ML-DFT (r2SCAN) gives CuZnGaS₃ (C222) an estimated E_gap of 1.30 eV.
ML-DFT (PBEsol) predicts that In₂AlN₃ (Imm2) has an estimated E_gap of 0.52 eV.
ML-DFT (r2SCAN) gives SrCu3Rh4O12 (P2/m) an estimated E_gap of 0.00 eV.
ML-DFT (PBEsol) gives V₂Re₂S₃ (P4) an estimated E_gap of 0.00 eV.
ML-DFT (r2SCAN) predicts that Sc₅Co₄Ni₅Pt₈ (Pbam) has an estimated E_gap of 0.00 eV.
ML-r²SCAN+rVV10 predicts that Na2Pb2USe6 (C2/m) has an estimated E_gap of 0.84 eV.
ML-DFT (r2SCAN) predicts that Sc₄Pd₂Ga (R3̄m) has an estimated E_gap of 0.00 eV.
ML-DFT (r2SCAN) gives NaW₃O₈ (Amm2) an estimated E_gap of 0.00 eV.
ML-DFT (r2SCAN) predicts that Ta₅Ti₅Ge₈ (P4₂) has an estimated E_gap of 0.00 eV.
ML-r²SCAN+rVV10 gives Fe(Li₂H₅)₂(SO₄)₂ (P1̄) an estimated E_gap of 1.63 eV.
ML-DFT (r2SCAN) predicts that Nb4Ga2CN (P-3m1) has an estimated E_gap of 0.00 eV.
ML-r²SCAN0 gives AcRhTcO₆ (P312) an estimated E_gap of 1.80 eV.
ML-r²SCAN+rVV10 gives Fr₂SnCl₆ (Fm3̄m) an estimated E_gap of 3.18 eV.
ML-DFT (r2SCAN) predicts that ZnGa2S4 (R3m) has an estimated E_gap of 0.29 eV.
ML-DFT (r2SCAN) predicts that Pd₃Ag₁₂Zn (P4/mmm) has an estimated E_gap of 0.00 eV.
ML-DFT (r2SCAN) gives TaCrNi₁₄ (P4/mmm) an estimated E_gap of 0.00 eV.
ML-DFT (r2SCAN) gives VSi (P1̄) an estimated E_gap of 0.00 eV.
ML-DFT (r2SCAN) predicts that Tb₂Sc₂ZnSi₃ (Pmma) (remark: 4f levels left out) has an estimated E_gap of 0.00 eV.
ML-DFT (r2SCAN) gives Sr₂Pt₂O₇ (Pm3̄m) an estimated E_gap of 0.00 eV.
ML-DFT (r2SCAN) predicts that Y5Al14Cu3Ge4Pt2 (P-62m) has an estimated E_gap of 0.00 eV.
ML-DFT (r2SCAN) gives RbLiHgSe₂ (I4̄m2) an estimated E_gap of 1.09 eV.
ML-DFT (r2SCAN) predicts that BaCaPd₄Ti₄ (C2) has an estimated E_gap of 0.00 eV.
ML-r²SCANh predicts that BaCe₂O₅ (P2₁/c) has an estimated E_gap of 3.36 eV.
ML-DFT (r2SCAN) predicts that Ag₂HfTiO₅ (Cmcm) has an estimated E_gap of 2.02 eV.